amorphous Te<sub>59</sub>S<sub>24</sub>Ga<sub>17</sub> by an ML model of a learned potential → density 4.98 g/cm3
amorphous Al<sub>2</sub>O<sub>3</sub>-SiO<sub>2</sub>-Y<sub>2</sub>O<sub>3</sub> (molar ratio 28:48.5:23.5) by an ML model of a learned potential → density 3.48 g/cm3
amorphous Se<sub>82</sub>Te<sub>12</sub>As<sub>6</sub> by an ML model of a learned potential → density 4.37 g/cm3
amorphous gallium titanium oxynitride (Ti/(Ga+Ti) = 0.05, N/(N+O) = 0.12) by an ML model of a learned potential → density 4.33 g/cm3
amorphous Te<sub>82</sub>Si<sub>14</sub>Ge<sub>4</sub> by an ML model of a learned potential → density 5.08 g/cm3
amorphous S<sub>72</sub>Mg<sub>17</sub>Sb<sub>11</sub> by an ML model of a learned potential → density 2.79 g/cm3
amorphous La<sub>2</sub>O<sub>3</sub>-doped SiO<sub>2</sub> (2 mol% La<sub>2</sub>O<sub>3</sub>) by an ML model of a learned potential → density 2.33 g/cm3
amorphous Al46La39Sc15 oxide by an ML model of a learned potential → density 4.60 g/cm3
amorphous Te<sub>62</sub>Ge<sub>25</sub>Sb<sub>13</sub> by an ML model of a learned potential → density 5.64 g/cm3
amorphous Sb57Mg43 oxide by an ML model of a learned potential → density 4.18 g/cm3
amorphous TiO<sub>2</sub>-SiO<sub>2</sub>-MgO (molar ratio 37:34:29) by an ML model of a learned potential → density 3.19 g/cm3
amorphous Ga8Si8S84 by an ML model of a learned potential → density 2.06 g/cm3
amorphous TiO<sub>2</sub>-doped SiO<sub>2</sub> (17 mol% TiO<sub>2</sub>) by an ML model of a learned potential → density 2.31 g/cm3
amorphous Se<sub>41</sub>Ge<sub>39</sub>Si<sub>12</sub>Sb<sub>8</sub> by an ML model of a learned potential → density 4.40 g/cm3
amorphous SiO<sub>2</sub>-Al<sub>2</sub>O<sub>3</sub>-Y<sub>2</sub>O<sub>3</sub> (molar ratio 65.8:28.2:6) by an ML model of a learned potential → density 2.71 g/cm3
amorphous La54Te46 oxide by an ML model of a learned potential → density 5.35 g/cm3